{"formula": "KCdBO3", "sg": "P-1", "xc": "ML-DD-RSH-CAM with spin-orbit coupling", "estimated electronic band gap [eV]": 6.3}
{"formula": "Br1 Ca1 I1", "sg": "#12", "xc": "ML-HSE06", "estimated electronic band gap [eV]": 4.9}
{"formula": "Mg2Sn3S8", "sg": "C2/m", "xc": "ML-HSE06", "estimated electronic band gap [eV]": 2.1}
{"formula": "Cl6 Rb1 Tl1", "sg": "#10", "xc": "ML-HSE06", "estimated electronic band gap [eV]": 2.8}